Estimated by a model fitted to DFT

[estimated r2SCAN+rVV10] P63/mmc YSF(0001) on Fd-3m Si(111): W_sep = 1.1 J m-2
[estimated r2SCAN+rVV10] tetragonal FePt (101)/α-GaF3 (10-14) interface (remark: this method failed a lab check: work of separation): W_sep = 1 J m-2
[estimated r2SCAN+rVV10] orthorhombic TiGe2 (111)/tetragonal PbTiO3 (100) interface (remark: this method failed a lab check: work of separation): W_sep = 0.7 J m-2
[estimated r2SCAN+rVV10] orthorhombic CuSe2 (010)/orthorhombic Nb2C (100) interface: W_sep = 3.7 J m-2
[estimated r2SCAN+rVV10] body-centered cubic W (100)/bct In (110) interface: W_sep = 3.5 J m-2
[estimated r2SCAN+rVV10] hexagonal Zr (10-10)/cubic MgAg (111) interface: W_sep = 2.6 J m-2
[estimated r2SCAN+rVV10] C2/m Gd3BiO3(100) on P-4m2 AlInP2(100) [zincblende (110)]: W_sep = 1.5 J m-2
[estimated r2SCAN+rVV10] R-3m Bi(0001) on R-3m RbTbS2(10-11) (remark: this method failed a lab check: work of separation): W_sep = 0.3 J m-2
[estimated r2SCAN+rVV10] monoclinic Ni3Sn4 (001)/cubic CoSi (100) interface: W_sep = 2.4 J m-2
[estimated r2SCAN+rVV10] hexagonal MoN (10-10)/tetragonal Ba2SnO4 (001) interface (remark: this method failed a lab check: work of separation): W_sep = 0.8 J m-2
[estimated r2SCAN+rVV10] Fm-3m Ag(110) on P63/mcm Y5Si3(10-10): W_sep = 2.3 J m-2
[estimated r2SCAN+rVV10] tetragonal PdS (001)/cubic SnF3 (100) interface: W_sep = 0.5 J m-2
[estimated r2SCAN+rVV10] cubic TiRu (100)/cubic HfPdSn (100) interface (remark: this method failed a lab check: work of separation): W_sep = 4.8 J m-2
[estimated r2SCAN+rVV10] R-3m PdCoO2(0001) on P63/mcm Y5Ge3(0001): W_sep = 5 J m-2
[estimated r2SCAN+rVV10] NiAl (110) coating on Nb2O5 (110) (remark: this method failed a lab check: a work of adhesion's change between two substrates): W_sep = 1 J m-2
[estimated r2SCAN+rVV10] P6/mmm YSi2(10-10) on I4/mmm La2O2Te(101) (remark: this method failed a lab check: work of separation): W_sep = 0.6 J m-2
[estimated r2SCAN+rVV10] TiO2 (100) (P42/mnm)/tetragonal BiOI (001) interface: W_sep = 0.2 J m-2
[estimated r2SCAN+rVV10] face-centered cubic Au (110)/cubic ScPtSb (100) interface (remark: this method failed a lab check: work of separation): W_sep = 2.2 J m-2
[estimated r2SCAN+rVV10] trigonal PtSe2 (0001)/monoclinic TaS3 (10-1) interface: W_sep = 0.3 J m-2
[estimated r2SCAN+rVV10] tetragonal Mo5Si3 (110)/cubic CsAu (110) interface (remark: this method failed a lab check: work of separation): W_sep = 1.4 J m-2
[estimated r2SCAN+rVV10] hexagonal InGaO3 (0001)/trigonal CuScS2 (11-20) interface: W_sep = 1.1 J m-2
[estimated r2SCAN+rVV10] cubic Pd13Te3 (100)/rutile-type IrO2 (110) interface: W_sep = 2.4 J m-2
[estimated r2SCAN+rVV10] Pm-3m TmAu(100) on I41md TaAs(103): W_sep = 2.8 J m-2
[estimated r2SCAN+rVV10] P21/m TaSe3(10-2) on Pnma Sr3SiO(100) (remark: this method failed a lab check: work of separation): W_sep = 1.3 J m-2